A fitted model's guesses for materials that may not exist (not first-principles results):

Crystal, Symmetry, Functional, Resistivity–mean free path product along the worst axis [×10⁻¹⁶ Ω m²]
orthorhombic SnNi₆Dy₆Sb₂, Immm, ML-r2SCAN meta-GGA, 53
Y6InGe2Se3, C2/m, ML-r²SCAN+rVV10, 60
tetragonal In₃Sr₅, P4/mmm, ML-r2SCAN meta-GGA, 54
monoclinic InBi₄S₇, Cm, ML-r2SCAN meta-GGA, 94